Machine-learning estimates, not calculations

## Pm-3m MgPd(110) on I4/mmm TaNi2(001)
ML-estimated r2SCAN+rVV10 results
interfacial work of separation: 3.25 J/m^2

## CuAlS$_{2}$(110) [I$\bar{4}$2d] covered by ZrB$_{12}$(110) [Fm$\bar{3}$m]
ML-estimated r2SCAN+rVV10 results
remark: this method failed a lab check: work of separation
interfacial work of separation: 2.01 J/m^2

## Pt$_{2}$Si(112) [I4/mmm] covered by Na(100) [Im$\bar{3}$m]
ML-estimated r2SCAN+rVV10 results
interfacial work of separation: 1.95 J/m^2

## Ag$_{3}$Sn(001) [Pmmn] covered by CaAg(010) [Cmcm]
ML-estimated r2SCAN+rVV10 results
interfacial work of separation: 1.79 J/m^2

## InPS$_{4}$(100) [I$\bar{4}$] covered by In(110) [I4/mmm]
ML-estimated r2SCAN+rVV10 results
remark: this method failed a lab check: work of separation
interfacial work of separation: 0.57 J/m^2

## PbSb$_{2}$O$_{6}$(10$\bar{1}$1) [P$\bar{3}$1m] covered by Re(0001) [P6$_{3}$/mmc]
ML-estimated r2SCAN+rVV10 results
remark: this method failed a lab check: work of separation
interfacial work of separation: 2.16 J/m^2

## Re(0001) on Ti-ended TiB2(0001) (aluminium diboride structure)
ML-estimated r2SCAN+rVV10 results
remark: this method has passed no lab check, and failed one on pairs that react
interfacial work of separation: 5.61 J/m^2

## SrMg$_{2}$As$_{2}$(0001) [P$\bar{3}$m1] covered by Ga(100) [Cmce]
ML-estimated r2SCAN+rVV10 results
remark: this method failed a lab check: work of separation
interfacial work of separation: 1 J/m^2

## Ca$_{3}$SiO(100) [Pnma] covered by LaAlO$_{3}$(110) [Pm$\bar{3}$m]
ML-estimated r2SCAN+rVV10 results
interfacial work of separation: 1.13 J/m^2

## RbF(100) [Fm$\bar{3}$m] covered by NiSi$_{2}$(111) [Fm$\bar{3}$m]
ML-estimated r2SCAN+rVV10 results
remark: this method failed a lab check: work of separation
interfacial work of separation: 0.39 J/m^2

## Fm-3m Cu(111) on I-4 Ni3P(110)
ML-estimated r2SCAN+rVV10 results
interfacial work of separation: 3.05 J/m^2

## Ba$_{3}$SiO$_{5}$(110) [I4/mcm] covered by InF$_{3}$(01$\bar{1}$2) [R$\bar{3}$c]
ML-estimated r2SCAN+rVV10 results
interfacial work of separation: 2.14 J/m^2

## PbSe(110) [Fm$\bar{3}$m] covered by Ag$_{2}$F(01$\bar{1}$1) [P$\bar{3}$m1]
ML-estimated r2SCAN+rVV10 results
remark: this method failed a lab check: work of separation
interfacial work of separation: 0.99 J/m^2

## BaBiO$_{3}$(10$\bar{1}$) [C2/m] covered by TiW(110) [Fd$\bar{3}$m] [bcc (110)]
ML-estimated r2SCAN+rVV10 results
remark: this method failed a lab check: work of separation
interfacial work of separation: 4.25 J/m^2

## ScPt$_{3}$(110) [Pm$\bar{3}$m] covered by MoSi$_{2}$(110) [I4/mmm]
ML-estimated r2SCAN+rVV10 results
interfacial work of separation: 4.63 J/m^2

## CoAl(100) [Pm$\bar{3}$m] covered by DyH$_{2}$(110) [Fm$\bar{3}$m]
ML-estimated r2SCAN+rVV10 results
interfacial work of separation: 2.97 J/m^2

## Ta$_{5}$Si$_{3}$(110) [I4/mcm] covered by Mo$_{2}$C(010) [Pbcn]
ML-estimated r2SCAN+rVV10 results
interfacial work of separation: 5.72 J/m^2

## Cmcm ZrTe5(010) on P-3m1 HfTe2(0001)
ML-estimated r2SCAN+rVV10 results
interfacial work of separation: 0.23 J/m^2

## PbTiO$_{3}$(100) [P4mm] covered by CdCl$_{2}$(0001) [R$\bar{3}$m]
ML-estimated r2SCAN+rVV10 results
interfacial work of separation: 0.31 J/m^2

## Fm-3m ThGe(100) on Pm-3m VIr3(100)
ML-estimated r2SCAN+rVV10 results
interfacial work of separation: 4.02 J/m^2

## Fm-3m HoS(100) on P4/nmm BiOI(001)
ML-estimated r2SCAN+rVV10 results
remark: this method failed a lab check: work of separation
interfacial work of separation: 0.9 J/m^2

## MoTe$_{2}$(0001) [P6$_{3}$/mmc] covered by Fe$_{3}$Al$_{2}$Si$_{4}$(001) [Cmcm]
ML-estimated r2SCAN+rVV10 results
remark: this method failed a lab check: work of separation
interfacial work of separation: 1.18 J/m^2

## B$_{6}$As(0001) [R$\bar{3}$m] covered by Pm(0001) [P6$_{3}$/mmc]
ML-estimated r2SCAN+rVV10 results
remark: this method failed a lab check: work of separation
interfacial work of separation: 3.4 J/m^2

## Ti$_{5}$Si$_{3}$(0001) [P6$_{3}$/mcm] covered by Cu(110) [Fm$\bar{3}$m]
ML-estimated r2SCAN+rVV10 results
interfacial work of separation: 3.66 J/m^2